Bi1 Cr2 Cu1 O8 (I-4m2, tetragonal) | ML-r²SCAN+U | conduction-band density-of-states effective mass 2.8 m_e
As1 Ba1 F1 Fe1 (P4/nmm, tetragonal) | ML-r2SCAN | conduction-band density-of-states effective mass 2.04 m_e
Ge1 Li2 Mg1 Te4 (I-42m, tetragonal) | ML-r²SCAN+rVV10 | conduction-band density-of-states effective mass 0.53 m_e
FrRb5Co2O5 (Cm) | ML-r2SCAN | conduction-band density-of-states effective mass 0.50 m_e
Al1 Li4 O6 Sb1 (C2, monoclinic) | ML-r²SCAN+U | conduction-band density-of-states effective mass 0.56 m_e
Cl6 Mn1 Tl2 Zn1 (C2/m, monoclinic) | ML-r²SCAN+U+rVV10 | conduction-band density-of-states effective mass 0.60 m_e
Al1 F1 Li1 O4 Sb1 (P-1, triclinic) | ML-r2SCAN | conduction-band density-of-states effective mass 0.50 m_e
KScV2O7 (P21/c) | ML-r2SCAN | conduction-band density-of-states effective mass 5.6 m_e
Mn1 S6 Sr5 (C2/m, monoclinic) | ML-r²SCAN+rVV10 | conduction-band density-of-states effective mass 0.87 m_e
O24 P6 Ti3 V2 W1 (R3, rhombohedral) | ML-r²SCAN+U | conduction-band density-of-states effective mass 16.7 m_e
Li4NbPO6 (C2) | ML-r²SCAN+U | conduction-band density-of-states effective mass 5.5 m_e
Br6 Li2 Sb1 Tl1 (Pmm2, orthorhombic) | ML-r²SCAN+rVV10 | conduction-band density-of-states effective mass 1.39 m_e
Ag1 La1 P2 S6 (P-31c, trigonal) | ML-r²SCAN+rVV10 | conduction-band density-of-states effective mass 8.5 m_e
Ag1 O14 P4 V2 (P-1, triclinic) | ML-r²SCAN+U | conduction-band density-of-states effective mass 6.9 m_e
Ra2UZrO6 (Fm-3m) | ML-r²SCAN+U | conduction-band density-of-states effective mass 3.7 m_e
Cd2 O6 Pb1 Zr1 (Fm-3m, cubic) | ML-r2SCAN | conduction-band density-of-states effective mass 0.30 m_e
B1 Cs1 S2 (C2/c, monoclinic) | ML-r²SCAN+rVV10 | conduction-band density-of-states effective mass 2.58 m_e
F32 Hf1 Si7 (I-4m2, tetragonal) | ML-r2SCAN | conduction-band density-of-states effective mass 10.0 m_e
F5 Pb1 Tl3 (P2<sub>1</sub>2<sub>1</sub>2<sub>1</sub>, orthorhombic) | ML-r²SCAN+rVV10 | conduction-band density-of-states effective mass 2.04 m_e
C<sub>10</sub>H<sub>12</sub>Cl<sub>2</sub>CuN<sub>4</sub>O<sub>2</sub> (P-1, triclinic) | ML-r²SCAN+rVV10 | conduction-band density-of-states effective mass 13.9 m_e
Co1 O3 Sb1 (P-1, triclinic) | ML-r²SCAN+U | conduction-band density-of-states effective mass 2.35 m_e
Sr2Mg4VFeF16 (P21) | ML-r²SCAN+U | conduction-band density-of-states effective mass 21.4 m_e
In2VAu2Cl4 (I4/m) | ML-r²SCAN+U+rVV10 | conduction-band density-of-states effective mass 1.29 m_e
K2H2GeP4O14 (P-1) | ML-r2SCAN | conduction-band density-of-states effective mass 0.67 m_e